Estimated by a model fitted to DFT

| compound | symmetry | case | functional | remark | result |
|---|---|---|---|---|---|
| α-quartz GeO2 | - | complex of interstitial F and the S_O substitutional defect at nearest-neighbour separation | ML-estimated HSE06 | shallow levels aren't counted | thermodynamic charge transition level (+1/0) from the valence band 2.83 eV |
| zinc-blende CdTe | - | O substituting Te and migrating via a Te vacancy in the -2 charge state | estimated r2SCAN | - | activation energy for migration 1.82 eV |
| zinc-blende ZnS | - | substitutional In on the Zn site immediately neighbouring the In_Zn substitutional defect | ML-predicted HSE06 | shallow levels aren't counted | transition level above valence band (+2/+1) 2.73 eV |
| zinc-blende InP | F-43m | complex of substitutional Y on the In site and As substituting for In at nearest-neighbour separation | estimated HSE06 | - | association energy for As_In(+1) + Y_In(0) → As_In–Y_In(+1) 0.16 eV |
| Pt | Fm-3m | Br migration by the vacancy mechanism, fcc, on Pt's site, paired with a vacancy of Pt | estimated r2SCAN | - | migration barrier 0.98 eV |
| ZnO | - | N interstitial [+3], wurtzite | ML-r2SCAN | - | migration barrier 1.34 eV |
| wurtzite GaN | - | Al on the Ga site paired with Ta at a Ga site | ML-HSE06 | - | binding energy (positive if they attract) (Al_Ga(0) + Ta_Ga(0) → Al_Ga–Ta_Ga(0)) 0.03 eV |
| GaAs | F-43m | 0 state of Te_As–V_As pair, zinc-blende | ML-r2SCAN | - | energy barrier for diffusion (excluding formation) 2.96 eV |
| diamond (C) | - | Cl interstitial next to S on the C sublattice | ML-HSE06 | shallow levels aren't counted | location of ε(+1/0) above the valence band edge 3.41 eV |
| alpha-quartz SiO2 | P3221 | P on the O site next to a F atom at an interstitial site | surrogate HSE06 | shallow levels aren't counted | ε(-1/-2) − E_V 5.35 eV |
| W | - | K_W–V_W complex, bcc | ML-estimated r2SCAN | - | migration energy 2.17 eV |
| beta-Ga2O3 | C2/m | Sc replacing a Ga atom beside a C_O substitution | estimated HSE06 | - | binding energy (positive if they attract) (C_O(0) + Sc_Ga(0) → C_O–Sc_Ga(0)) -0.63 eV |
| monoclinic ZrO2 | - | vacancy on the Zr sublattice in the first coordination shell of the S-on-O substitution | ML-HSE06 | - | binding energy (positive if they attract) (S_O(0) + v_Zr(-2) → S_O–v_Zr(-2)) 4.08 eV |
| Si-I | - | complex of a cobalt atom at an interstitial site and a Cr_i interstitial | estimated HSE06 | shallow levels aren't counted | +2/+1 thermodynamic level below the CBM 0.71 eV |
| CaF2 | Fm-3m | interstitial Hf atom [+2], fluorite-type | estimated r2SCAN | - | activation energy for migration 2.19 eV |
| BeO | P63mc | Ga on interstitial sites in charge state +3, wurtzite | ML-predicted r2SCAN | - | kinetic barrier to long-range diffusion 1.43 eV |